These calculated values have been blurred a little, so none is exact.

Result for C on O's site next to Li on Ga's site in β-Ga2O3 (C2/m) (remark: C_O–Li_Ga(+4) has rearranged away from the named sites), approximate HSE06 level, binding energy Eb (positive means attraction) for EF at midgap: 5.8 eV.
Checked the approximate PBE0 metastable (6+/5+) CTL above the VBM for N on O's site in hexagonal La2O3 (P-3m1) (remark: the host may rearrange around N_O(+5); N_O(+5) may not be converged) and got 0.52 eV.
Method: approximate r²SCAN; property: upper bound on the 3D migration barrier; structure: migration of the Ca interstitial in α-quartz SiO₂ (charge state +2); value: 1.4 eV.
The approximate HSE06 + spin-orbit coupling ΔΦBn for As_Si in the film at the a-Ti₀.₅₀Si₀.₅₀/Si interface (wide sample 6, site 22, coordination: 5 Ti, 2 Si) is 0.05 eV.
Going by approximate HSE06, the metastable (2+/+) CTL above the VBM for the (Ge_Y–Hᵢ) defect complex in cubic Y₂O₃ should be about 3.40 eV.
We report the approximate HSE06 metastable (2+/+) CTL below the CBM for the (Sb_Si–Clᵢ) defect complex in Si (remark: Sb_Si–Cl_i(+2) is lower with its parts further apart) as about 0.3 eV.
Density functional theory with approximate r2SCAN+rVV10 with HSE06 band edges puts the Schottky barrier to the conduction band for 1L-SnSe/Ti(0001) (remark: the sheet didn't stay whole; this method failed a lab check: a barrier's change between two contacts, against spectra) at 0.80 eV.
For the TaC(100)/ScVO₄(110) interface (remark: this method failed a lab check: work of separation), the work of separation W_sep expected from approximate r2SCAN+rVV10 is 1.4 J m⁻².
For reference, the approximate HSE06 binding energy Eb (positive means attraction) for neutral pair from neutral constituents for the (F_O–F_O) defect complex in rutile (TiO₂) (remark: sensitive to the host's soft mode) is about -0.28 eV.
Approximate r2SCAN+rVV10 with HSE06 band edges predicts the Schottky barrier to the valence band for 1L-TiS₃/CoSi₂(111) (remark: this method failed a lab check: a barrier's change between two contacts, against spectra) to be about 1.09 eV.
In approximate HSE06 + spin-orbit coupling, the barrier height for electrons going from InAs₀.₀₆₂₅P₀.₉₃₇₅ to In₀.₅Al₀.₄₃₇₅Ga₀.₀₆₂₅As associated with the InAs₀.₀₆₂₅P₀.₉₃₇₅/In₀.₅Al₀.₄₃₇₅Ga₀.₀₆₂₅As interface, (001) orientation, at the in-plane lattice constant of InP is about 0.0 eV.
